Output of a DFT surrogate for known or invented materials (not first-principles results):

When ThMg4Al2 (space group P42/mnm) is calculated with ML-r2SCAN meta-GGA, the crystal density is 3.9 g/cm³. When Li3Al2 (space group R-3m) is calculated with ML-r2SCAN meta-GGA, the crystal density is 1.7 g/cm³. We ran ML-r2SCAN+rVV10 on Zn5CdSn3Hg2H6O17 (space group Pm) and found that its crystal density is 6.6 g/cm³. We ran ML-r2SCAN meta-GGA on MgPd6Cu (space group P4/mmm) and found that its crystal density is 10 g/cm³. When TbRuSi (space group Pnma) is calculated with ML-r2SCAN meta-GGA, the crystal density is 8.9 g/cm³. We ran ML-r2SCAN+rVV10 on Pr4RhAg (space group F-43m) and found that its crystal density is 7.5 g/cm³. We ran ML-r2SCAN meta-GGA on RhCuAsO4 (space group I-4) and found that its crystal density is 5.7 g/cm³. When Li2MgTl (space group Fm-3m) is calculated with ML-r2SCAN meta-GGA, the crystal density is 5.3 g/cm³.